{"compound": "TiCoSb", "space_group": "F-43m, no. 216", "system": "Ge_{Sb}, under the most favorable growth conditions for the defect", "method": "ML-r²SCAN with HSE06 band edges", "remark": "further charges may be stable", "formation energy with Fermi level at valence band top (charge 0) [eV]": 0.71}
{"compound": "CuGaS2", "space_group": "P1, no. 1", "system": "V_{Cu}, under the most favorable growth conditions for the defect", "method": "ML-r²SCAN+rVV10 with HSE06 band edges", "remark": "further charges may be stable", "formation energy with Fermi level at valence band top (charge 0) [eV]": 0.65}
{"compound": "LiBaSrBiSe", "space_group": "P63mc", "system": "Se vacancy, in the growth that favours it most", "method": "ML-r²SCAN+rVV10 with HSE06 band edges", "remark": "further charges may be stable", "formation energy with Fermi level at valence band top (charge 0) [eV]": 1.17}
{"compound": "CaCuAs", "space_group": "P63/mmc", "system": "Cu vacancy, in the growth that favours it most", "method": "ML-r²SCAN with HSE06 band edges", "remark": "further charges may be stable", "formation energy with Fermi level at valence band top (charge 0) [eV]": -0.09}
{"compound": "AgCu3S2", "space_group": "R-3m, no. 166", "system": "Cu_{i}, under the most favorable growth conditions for the defect", "method": "ML-r²SCAN with HSE06 band edges", "remark": "further charges may be stable", "formation energy with Fermi level at valence band top (charge 0) [eV]": 1.72}
{"compound": "Ca3Ga2P4", "space_group": "C2/c, no. 15", "system": "Sn_{Ga}, under the most favorable growth conditions for the defect", "method": "ML-r²SCAN with HSE06 band edges", "remark": "further charges may be stable", "formation energy with Fermi level at valence band top (charge 0) [eV]": 1.37}
{"compound": "Sr4CdGe2PbO11", "space_group": "C2/m, no. 12", "system": "Br_{O}, under the most favorable growth conditions for the defect", "method": "ML-r²SCAN with HSE06 band edges", "remark": "further charges may be stable", "formation energy with Fermi level at valence band top (charge 0) [eV]": 2.91}
{"compound": "Al5As3S3", "space_group": "Pmm2, no. 25", "system": "S_{Al}, under the most favorable growth conditions for the defect", "method": "ML-r²SCAN with HSE06 band edges", "remark": "further charges may be stable", "formation energy with Fermi level at valence band top (charge 0) [eV]": 3.72}
{"compound": "Ce3Pu2NpTl6Se12", "space_group": "P2_1/c, no. 14", "system": "Tl_{Se}, under the most favorable growth conditions for the defect", "method": "ML-r²SCAN+rVV10 with HSE06 band edges", "remark": "further charges may be stable", "formation energy with Fermi level at valence band top (charge 0) [eV]": 2.47}
{"compound": "Cd5TeS4", "space_group": "Cc, no. 9", "system": "S_{i}, under the most favorable growth conditions for the defect", "method": "ML-r²SCAN+rVV10 with HSE06 band edges", "remark": "further charges may be stable", "formation energy with Fermi level at valence band top (charge 0) [eV]": 1.68}
{"compound": "ZnBeTe2", "space_group": "Pmn2_1, no. 31", "system": "Pt_{Be}, under the most favorable growth conditions for the defect", "method": "ML-r²SCAN+rVV10 with HSE06 band edges", "remark": "further charges may be stable", "formation energy with Fermi level at valence band top (charge 0) [eV]": 1.99}
{"compound": "Si5O(PO4)6", "space_group": "R-3, no. 148", "system": "Cu_{i}, under the most favorable growth conditions for the defect", "method": "ML-r²SCAN with HSE06 band edges", "remark": "further charges may be stable", "formation energy with Fermi level at valence band top (charge 0) [eV]": 3.73}
{"compound": "ScGa7N8", "space_group": "Cm", "system": "Te on N's site, in the growth that favours it most", "method": "ML-r²SCAN with HSE06 band edges", "remark": "further charges may be stable", "formation energy with Fermi level at valence band top (charge 0) [eV]": 4.25}
{"compound": "HgBeSe2", "space_group": "I-42d, no. 122", "system": "Hg_{Be}, under the most favorable growth conditions for the defect", "method": "ML-r²SCAN with HSE06 band edges", "remark": "further charges may be stable", "formation energy with Fermi level at valence band top (charge 0) [eV]": 0.24}
{"compound": "Ag2CdSnSe2S2", "space_group": "Fmm2, no. 42", "system": "H_{i}, under the most favorable growth conditions for the defect", "method": "ML-r²SCAN+rVV10 with HSE06 band edges", "remark": "further charges may be stable", "formation energy with Fermi level at valence band top (charge 0) [eV]": 1.49}
{"compound": "chalcopyrite CdSiP2", "system": "Li_{Cd}, under the most favorable growth conditions for the defect", "method": "ML-r²SCAN with HSE06 band edges", "remark": "further charges may be stable", "formation energy with Fermi level at valence band top (charge 0) [eV]": 1.20}
{"compound": "Cs4GePb2S8Se", "space_group": "P2_1/c", "system": "praseodymium-for-lead substitution, in the growth regime where the defect forms most readily", "method": "ML-r²SCAN with HSE06 band edges", "remark": "further charges may be stable", "formation energy with Fermi level at valence band top (charge 0) [eV]": 1.37}
{"compound": "Y2TeS2", "space_group": "P-3m1, no. 164", "system": "Y_{i}, under the most favorable growth conditions for the defect", "method": "ML-r²SCAN+rVV10 with HSE06 band edges", "remark": "further charges may be stable", "formation energy with Fermi level at valence band top (charge 0) [eV]": 3.68}
{"compound": "PtGa2Te3", "space_group": "C2/m, no. 12", "system": "Br_{Te}, under the most favorable growth conditions for the defect", "method": "ML-r²SCAN+rVV10 with HSE06 band edges", "remark": "further charges may be stable", "formation energy with Fermi level at valence band top (charge 0) [eV]": 1.29}
{"compound": "BaHfGe3O9", "space_group": "P-6c2, no. 188", "system": "Ge_{Hf}, under the most favorable growth conditions for the defect", "method": "ML-r²SCAN with HSE06 band edges", "remark": "further charges may be stable", "formation energy with Fermi level at valence band top (charge 0) [eV]": 0.28}
{"compound": "ZnBi2O4", "space_group": "Imma, no. 74", "system": "N_{O}, under the most favorable growth conditions for the defect", "method": "ML-r²SCAN with HSE06 band edges", "remark": "further charges may be stable", "formation energy with Fermi level at valence band top (charge 0) [eV]": 3.33}
{"compound": "AgAlP2S6", "space_group": "Fdd2, no. 43", "system": "Br_{S}, under the most favorable growth conditions for the defect", "method": "ML-r²SCAN with HSE06 band edges", "remark": "further charges may be stable", "formation energy with Fermi level at valence band top (charge 0) [eV]": 1.67}
{"compound": "Ag2CdSnSeS3", "space_group": "Cm, no. 8", "system": "Li_{i}, under the most favorable growth conditions for the defect", "method": "ML-r²SCAN+rVV10 with HSE06 band edges", "remark": "further charges may be stable", "formation energy with Fermi level at valence band top (charge 0) [eV]": 1.09}
{"compound": "In6Se7", "space_group": "P2_1/m, no. 11", "system": "N_{Se}, under the most favorable growth conditions for the defect", "method": "ML-r²SCAN+rVV10 with HSE06 band edges", "remark": "further charges may be stable", "formation energy with Fermi level at valence band top (charge 0) [eV]": 2.58}
{"compound": "Sn3HfO8", "space_group": "Immm", "system": "interstitial O, in the growth that favours it most", "method": "ML-r²SCAN with HSE06 band edges", "remark": "further charges may be stable", "formation energy with Fermi level at valence band top (charge 0) [eV]": 3.42}
{"compound": "AuGaS2", "space_group": "Cc, no. 9", "system": "Mg_{Ga}, under the most favorable growth conditions for the defect", "method": "ML-r²SCAN with HSE06 band edges", "remark": "further charges may be stable", "formation energy with Fermi level at valence band top (charge 0) [eV]": 1.02}
{"compound": "CsNb4Br11", "space_group": "Pmma, no. 51", "system": "O_{Br}, under the most favorable growth conditions for the defect", "method": "ML-r²SCAN+rVV10 with HSE06 band edges", "remark": "further charges may be stable", "formation energy with Fermi level at valence band top (charge 0) [eV]": 0.97}
{"compound": "MoSeS", "space_group": "P-6m2, no. 187", "system": "Mn_{Mo}, under the most favorable growth conditions for the defect", "method": "ML-r²SCAN+rVV10 with HSE06 band edges", "remark": "further charges may be stable", "formation energy with Fermi level at valence band top (charge 0) [eV]": 1.36}
{"compound": "RaNd2ZnO5", "space_group": "I4/mcm, no. 140", "system": "Cl_{O}, under the most favorable growth conditions for the defect", "method": "ML-r²SCAN with HSE06 band edges", "remark": "further charges may be stable", "formation energy with Fermi level at valence band top (charge 0) [eV]": 3.91}
{"compound": "Ti3MnO8", "space_group": "C222", "system": "Ti vacancy, in the growth that favours it most", "method": "ML-r²SCAN with HSE06 band edges", "remark": "further charges may be stable", "formation energy with Fermi level at valence band top (charge 0) [eV]": 5.52}
{"compound": "SnSe2", "space_group": "P-3m1", "system": "holmium dopant on a tin site, in the growth regime where the defect forms most readily", "method": "ML-r²SCAN+rVV10 with HSE06 band edges", "remark": "further charges may be stable", "formation energy with Fermi level at valence band top (charge 0) [eV]": 1.52}
{"compound": "K5Na3Mo4O16", "space_group": "P1, no. 1", "system": "V_{Na}, under the most favorable growth conditions for the defect", "method": "ML-r²SCAN with HSE06 band edges", "remark": "further charges may be stable", "formation energy with Fermi level at valence band top (charge 0) [eV]": 1.87}